Estimated by a model fitted to DFT

We ran ML-estimated r2SCAN+rVV10 on cubic Ir (110) on orthorhombic Cu₃Ge (001) and found that its ideal work of separation (W_sep) is 4.1 J m-2.
When tetragonal Sn (101) on α-Li₂O (111) is calculated with ML-estimated r2SCAN+rVV10 (remark: this method failed a lab check: work of separation), the ideal work of separation (W_sep) is 0.36 J m-2.
When Cmcm YGe(001) on Pm-3m TlCl(100) is calculated with ML-estimated r2SCAN+rVV10 (remark: this method failed a lab check: work of separation), the ideal work of separation (W_sep) is 0.87 J m-2.
When CsCl-type HoMg (100) on hexagonal LaSeF (10-10) is calculated with ML-estimated r2SCAN+rVV10 (remark: this method failed a lab check: work of separation), the ideal work of separation (W_sep) is 1.7 J m-2.
When I41md NbP(103) on R-3m Bi2Te2S(0001) is calculated with ML-estimated r2SCAN+rVV10 (remark: this method failed a lab check: work of separation), the ideal work of separation (W_sep) is 0.52 J m-2.
When P-3m1 Ta2C(0001) on P-31c Ti3O(10-10) is calculated with ML-estimated r2SCAN+rVV10, the ideal work of separation (W_sep) is 4.22 J m-2.
We ran ML-estimated r2SCAN+rVV10 on B2 HoHg (111) on cubic CdF₂ (111) (remark: this method failed a lab check: work of separation) and found that its ideal work of separation (W_sep) is 2.82 J m-2.
When P6/mmm LaCu2(0001) on Fm-3m Cs2TeBr6(111) is calculated with ML-estimated r2SCAN+rVV10 (remark: this method failed a lab check: work of separation), the ideal work of separation (W_sep) is 1.92 J m-2.
We ran ML-estimated r2SCAN+rVV10 on R-3m KLuS2(10-14) on Fm-3m LiI(110) and found that its ideal work of separation (W_sep) is 0.4 J m-2.
We ran ML-estimated r2SCAN+rVV10 on hexagonal ZnO (11-20) on cubic Ar (110) and found that its ideal work of separation (W_sep) is 0.16 J m-2.
When cubic YPt₃ (110) on tetragonal HgCdTe₂ (100) [zincblende (110)] is calculated with ML-estimated r2SCAN+rVV10 (remark: this method failed a lab check: work of separation), the ideal work of separation (W_sep) is 2 J m-2.
We ran ML-estimated r2SCAN+rVV10 on Pm-3n Nb3Pt(110) on F-43m NbFeSb(110) (remark: this method failed a lab check: work of separation) and found that its ideal work of separation (W_sep) is 3.68 J m-2.
We ran ML-estimated r2SCAN+rVV10 on P-6m2 TaN(10-10) on P4/nmm BaHI(001) (remark: this method failed a lab check: work of separation) and found that its ideal work of separation (W_sep) is 0.25 J m-2.
When I4/mmm TaNi2(112) on P63/mmc WSe2(0001) is calculated with ML-estimated r2SCAN+rVV10 (remark: this method failed a lab check: work of separation), the ideal work of separation (W_sep) is 1.17 J m-2.
When Fd-3m Si(110) on Fm-3m NaCl(100) is calculated with ML-estimated r2SCAN+rVV10, the ideal work of separation (W_sep) is 0.19 J m-2.
We ran ML-estimated r2SCAN+rVV10 on bcc Cs (110) on face-centered cubic Th (111) and found that its ideal work of separation (W_sep) is 0.44 J m-2.